These calculated values have been blurred a little, so none is exact

We ran approximate r2SCAN on Ta on interstitial sites with charge +3 in GaN (wurtzite) (remark: In r2SCAN a form with the displaced host atom further from the guest, or the host further rearranged, lies up to 0.2 eV below the lowest compact form) and found that its activation energy for migration (within the (0 0 1) plane) is 1.32 eV. When Sb migration by the vacancy mechanism in Si (Fd-3m) (diamond-cubic, on Si's site, paired with a vacancy of Si, charge -1) is calculated with approximate HSE06, the hopping barrier for long-range diffusion (in all three dimensions) is 0.84 eV. We ran approximate r2SCAN on migration of interstitial Pt in Al2O3 (C2/m) (θ-phase, charge +2) and found that its diffusion barrier (along [0 1 0]) is 0.77 eV. We ran approximate r2SCAN on Sc_Al–V_Al pair [-3] in AlN (wurtzite) and found that its migration barrier (within the (0 0 1) plane) is 2.38 eV. When diffusing Au interstitials, q = +1 in CdTe (F-43m) (zinc-blende) is calculated with approximate r2SCAN, the hopping barrier for long-range diffusion (in all three dimensions) is 0.42 eV. When interstitial Hf atoms [+4] in In2O3 (bixbyite) is calculated with approximate r2SCAN (remark: In r2SCAN a form with the displaced host atom further from the guest, or the host further rearranged, lies up to 0.9 eV below the lowest compact form), the energy barrier for diffusion (excluding formation) (in all three dimensions) is 1.48 eV. We ran approximate HSE06 on Be migration by the vacancy mechanism in ZnS (F-43m) (zinc-blende, on Zn's site, paired with a vacancy of Zn, charge -2) and found that its migration barrier (in all three dimensions) is 1.66 eV. When the interstitial Ni atom carrying total charge 0 in BeO (wurtzite) is calculated with approximate HSE06, the energy barrier for diffusion (excluding formation) (within the (0 0 1) plane) is 0.79 eV. We ran approximate HSE06 on Co_i(+2) in ZnO (P63mc) (wurtzite, unpaired electrons: 3) and found that its activation energy for migration (within the (0 0 1) plane) is 0.56 eV. When Si atom at an interstitial site in the +2 charge state in Y3Al5O12 (Ia-3d) (garnet) is calculated with approximate r2SCAN (remark: 1 of the search's elastic bands or relaxations gave no result, which could hide a lower path; In r2SCAN a form with the displaced host atom further from the guest, or the host further rearranged, lies up to 0.4 eV below the lowest compact form), the migration barrier (in all three dimensions) is 0.89 eV. We ran approximate r2SCAN on vacancy-mediated palladium diffusion in Nb (Im-3m) (bcc, on Nb's site, paired with a vacancy of Nb) and found that its migration barrier (in all three dimensions) is 0.7 eV. When the +1 state of interstitially diffusing W in zinc-blende InP (unpaired electrons: 1) is calculated with approximate HSE06 (remark: The search reached its limit of time before it had tried every likely hop, so a lower path is likelier than usual; If the spin changes on the way, to 3 unpaired electrons, the barrier in r2SCAN could be as low as 0.95 eV; If the spin changes on the way, to 3 unpaired electrons, the barrier in HSE06 could be as low as 0.78 eV), the energy barrier for diffusion (excluding formation) (in all three dimensions) is 1.04 eV. We ran approximate r2SCAN on Au migration by the interstitial mechanism in SiC (P63mc) (4H, charge -1) and found that its migration barrier (within the (0 0 1) plane) is 1.91 eV. We ran approximate r2SCAN on Mn(i) carrying total charge +2 in SnO (P4/nmm) (tetragonal, unpaired electrons: 5) and found that its energy barrier for diffusion (excluding formation) (within the (0 0 1) plane) is 0.06 eV. We ran approximate r2SCAN on the -1 state of diffusing F interstitials in SrTiO3 (I4/mcm) (tetragonal) and found that its migration energy (within the (1 1 0) plane) is 0.97 eV. When In_Pt–V_Pt pair in Pt (Fm-3m) (fcc) is calculated with approximate r2SCAN, the activation energy for migration (in all three dimensions) is 0.78 eV. When the +3 state of In(i) in CaF2 (fluorite-type) is calculated with approximate r2SCAN (remark: r2SCAN's barrier changed by -0.52 eV from the smaller supercell to the larger, so it may not be converged in the cell's size; In r2SCAN a form with the displaced host atom further from the guest, or the host further rearranged, lies up to 0.4 eV below the lowest compact form; The lowest form's or the saddle's largest moves, in the smaller cell and then in HSE06, add up to over 0.8 Å, so HSE06's value is less sure), the rate-limiting migration barrier (in all three dimensions) is 2.37 eV. When S in interstitial configuration, q = +2 in hafnon, HfSiO4 is calculated with approximate r2SCAN, the migration barrier (along [0 0 1]) is 1.67 eV. When the Al_Ga-V_Ga pair with charge -3 in GaAs (F-43m) (zinc-blende) is calculated with approximate r2SCAN, the energy barrier for diffusion (excluding formation) (in all three dimensions) is 1.36 eV. When Sb atom at an interstitial site, q = -1 in MgO (rock-salt) is calculated with approximate r2SCAN, the long-range migration barrier (in all three dimensions) is 0.79 eV. We ran approximate r2SCAN on B migration by the interstitial mechanism in Si3N4 (P63/m) (β-phase, charge +1) and found that its migration barrier (along [0 0 1]) is 1.08 eV. We ran approximate HSE06 on Hf hopping via vacancies in Y2O3 (Ia-3) (bixbyite, on Y's site, paired with a vacancy of Y, charge -2) and found that its long-range migration barrier (in all three dimensions) is 3.77 eV. We ran approximate r2SCAN on Sb atom at an interstitial site in charge state -1 in HfZrO4 (Pc) (ordered ferroelectric) (remark: In r2SCAN a form with the displaced host atom further from the guest, or the host further rearranged, lies up to 0.4 eV below the lowest compact form) and found that its long-range migration barrier (along [0 0 1]) is 1.32 eV. When Ag_i, q = +1 in monoclinic HfO2 is calculated with approximate r2SCAN, the kinetic barrier to long-range diffusion (in all three dimensions) is 2.54 eV.